Surrogate-model predictions for real and hypothetical materials

B3 AlSb by ML-HSE06 -> predicted VBM–CBM gap 1.71 eV